About these data: all values are estimated by a machine-learned model of the named method and are neither calculated nor measured. Some random noise has been added.

For the Te-on-C substitution directly beside one Na atom in place of a host C atom in C, the neutral binding energy (referenced to the two isolated neutral defects, positive if pairing is favoured) at the ML-predicted HSE06 level of theory is about 8.12 eV.
Next is Si occupying one Te site paired with Ge on the Cd sublattice at nearest-neighbour distance in CdTe (F-43m) (remark: all defects neutral), where ML-predicted HSE06 puts the defect-pair binding energy at 2.4 eV.
Method: ML-predicted HSE06; property: neutral binding energy (referenced to the two isolated neutral defects, positive if pairing is favoured); structure: Sr on the Ti sublattice and a vacant O site on neighbouring sites in TiO2 (I41/amd); value: about 5.1 eV.
If ML-predicted HSE06 is used for the 1NN complex of S on the N sublattice with an interstitial F atom in GaN, the resulting neutral-state binding energy is 3.4 eV.
Based on ML-predicted HSE06, the pair binding energy (neutral charge states, negative if unbound) for one Cr atom in place of a host Ti atom next to one Ti atom in an interstitial position in rutile TiO2 is estimated at about 2.73 eV.
What does ML-predicted HSE06 give for the pairwise binding energy of a pair of adjacent defects in SrTiO3 (I4/mcm) comprising vanadium at a site normally held by Ti and one Pt atom in an interstitial position (remark: all defects neutral)? about 0.8 eV.
For a system consisting of a defect pair in rutile SnO2 with substitutional Ba on the Sn site next to H on the O sublattice (remark: all defects neutral), the ML-predicted HSE06 pairwise binding energy is 2.0 eV.
The short answer is that the ML-predicted HSE06 binding energy for WSe2 (P63/mmc) with an empty W lattice site sitting right next to the Re_W substitutional defect (remark: all defects neutral) is about 0.0 eV.
ML-predicted HSE06 predicts the defect-pair binding energy for β-Si3N4 containing the N monovacancy and one Fe atom in an interstitial position as nearest neighbours (remark: all defects neutral) to be 4.03 eV.
